This document contains no calculations or measurements, only machine-learned estimates of what each named method would give. Some random noise has been added.

As for the Pt interstitial trapped by the dopant-decorated vacancy Sb4V in germanium, the trap binding energy (last interstitial only, all species neutral, positive if trapped) with surrogate HSE06 comes out at 1.84 eV.
Here the pair binding strength (energy by which the neutral pair lies below its separate neutral constituents) for Sr on the Si sublattice in the first coordination shell of substitutional W on the Ge site in SiGe is given by surrogate HSE06 as 1.8 eV.
System: the Zr interstitial added to a dopant-vacancy complex of composition Ge2V in Si (Fd-3m); functional: surrogate HSE06; trap binding energy (last interstitial only, all species neutral, positive if trapped): 3.25 eV.
In surrogate HSE06, the trapping energy (energy released when the neutral cluster binds one more neutral interstitial) associated with a vacancy with three S on neighbouring lattice sites in Ge with one Cr atom in an interstitial position attached is 2.1 eV.
Surrogate HSE06 | Ge with one H atom in an interstitial position sitting right next to Pd on the Ge sublattice | defect binding energy (pair and separate parts all uncharged, positive means bound) | 2.08 eV
As for a vacancy with three C and one Bi on neighbouring lattice sites in Ge (Fd-3m), the total neutral-cluster binding energy with surrogate HSE06 comes out at 2.6 eV.
Surrogate HSE06 | a vacancy decorated with two As on adjacent substitutional sites in germanium after capturing vanadium at an interstitial site (remark: all defects neutral) | binding energy of the added interstitial | 3.13 eV
At the surrogate HSE06 level, the cumulative binding energy for a vacancy decorated with one Se and one Al on adjacent substitutional sites in Si (remark: all defects neutral) is 4.3 eV.
Note that the surrogate HSE06 trapping energy (energy released when the neutral cluster binds one more neutral interstitial) for a dopant-vacancy complex of composition In3V in silicon with the Ru_i defect attached is about 1.80 eV.
Applied to substitutional Bi on the Si site and F occupying one Si site on neighbouring sites in SiGe, surrogate HSE06 gives the binding energy (energy released when two neutral defects form a neutral pair) as about 1.00 eV.
For Cr substituting for Ge in the first coordination shell of Re on the Si sublattice in SiGe (F-43m), surrogate HSE06 gives the pair binding energy (energy of the isolated neutral defects minus that of the neutral pair) as 1.92 eV.
Surrogate HSE06 interstitial binding energy (relative to the existing neutral cluster and a distant neutral interstitial, positive if bound) for the H_i defect trapped by a vacancy whose nearest neighbours include one As in germanium: 2.0 eV.
We consider germanium containing Mn at an interstitial site attached to the dopant-decorated vacancy Ga2V, for which the surrogate HSE06 interstitial trapping energy (energy before capture minus energy after, neutral charge states throughout) is 3.3 eV.
For a system consisting of a single Au atom replacing Si paired with the In-on-Ge substitution at nearest-neighbour distance in SiGe, ordered as zinc blende (the real alloy is random), the surrogate HSE06 neutral binding energy (referenced to the two isolated neutral defects, positive if pairing is favoured) is 0.9 eV.
The surrogate HSE06 data give the neutral-state binding energy for the Co_i defect and one vanadium atom in place of a host Ge atom in adjacent positions in the SiGe, ordered as zinc blende (the real alloy is random) lattice as 1.2 eV.
Surrogate HSE06 predicts the cumulative binding energy for a dopant-vacancy complex of composition Si2B2V in Ge (Fd-3m) (remark: all defects neutral) to be about -0.05 eV.
